TiNiBi2O6 [P21/c] by ML-r²SCAN+U (remark: without LO-TO splitting) -> highest Γ-point phonon frequency 659 cm-1
AlZn [P213] by ML-DFT-r2SCAN (remark: without LO-TO splitting) -> highest Γ-point phonon frequency 280 cm-1
TiP2S6 [P42/m] by ML-DFT-r2SCAN (remark: without LO-TO splitting) -> highest Γ-point phonon frequency 612 cm-1
NiZnMg14O16 [I213] by ML-r²SCAN+U (remark: without LO-TO splitting) -> highest Γ-point phonon frequency 609 cm-1
ZrRhAgS4 [P2/m] by ML-DFT-r2SCAN (remark: without LO-TO splitting) -> highest Γ-point phonon frequency 359 cm-1
S2Ge [P1] by ML-DFT-r2SCAN (remark: without LO-TO splitting) -> highest Γ-point phonon frequency 442 cm-1
AgLiF4 [I4/mcm] by ML-DFT-r2SCAN (remark: without LO-TO splitting) -> highest Γ-point phonon frequency 584 cm-1
ZnSr4O5 [P-3m1] by ML-DFT-r2SCAN (remark: without LO-TO splitting) -> highest Γ-point phonon frequency 521 cm-1
AgAs15O40 [C2] by ML-r²SCAN+U (remark: without LO-TO splitting) -> highest Γ-point phonon frequency 987 cm-1
Eu3(ScO3)2 [C2/c] by ML-DFT-r2SCAN (remark: without LO-TO splitting) -> highest Γ-point phonon frequency 596 cm-1
BeSrF4 [P63/mmc] by ML-r²SCAN0 (remark: without LO-TO splitting) -> highest Γ-point phonon frequency 925 cm-1
Dy6Sb4Te12Se3 [Fd-3m] by ML-DFT-r2SCAN (remark: without LO-TO splitting) -> highest Γ-point phonon frequency 186 cm-1
Ba2MnV2O8(OH) [P21/m] by ML-r²SCAN+U (remark: without LO-TO splitting) -> highest Γ-point phonon frequency 3196 cm-1
Ruddlesden–Popper TiSmNaO4 [P4/nmm] by ML-DFT-r2SCAN (remark: without LO-TO splitting) -> highest Γ-point phonon frequency 881 cm-1
RhRb2O4 [C2/m] by ML-DFT-r2SCAN (remark: without LO-TO splitting) -> highest Γ-point phonon frequency 817 cm-1
Al2LiSbTe2 [I-4m2] by ML-DFT-r2SCAN (remark: without LO-TO splitting) -> highest Γ-point phonon frequency 390 cm-1
Mn6La6O17 [P312] by ML-DFT-r2SCAN (remark: without LO-TO splitting) -> highest Γ-point phonon frequency 633 cm-1
Sr4TaMoO8 [C2/m] by ML-r²SCAN+U (remark: without LO-TO splitting) -> highest Γ-point phonon frequency 819 cm-1
MoP2O8 [P-3m1] by ML-DFT-r2SCAN (remark: without LO-TO splitting) -> highest Γ-point phonon frequency 1290 cm-1
ReCaO3 [R-3c] by ML-DFT-r2SCAN (remark: without LO-TO splitting) -> highest Γ-point phonon frequency 778 cm-1
CdGa4S7 [C2] by ML-DFT-r2SCAN (remark: without LO-TO splitting) -> highest Γ-point phonon frequency 391 cm-1
GaCa2TeO6 [C2/m] by ML-PBEsol+U (remark: without LO-TO splitting) -> highest Γ-point phonon frequency 692 cm-1
SnCTe [P3m1] by ML-r²SCAN+rVV10 (remark: without LO-TO splitting) -> highest Γ-point phonon frequency 1228 cm-1
Ir4Ti5 [Pnma] by ML-DFT-r2SCAN (remark: without LO-TO splitting) -> highest Γ-point phonon frequency 328 cm-1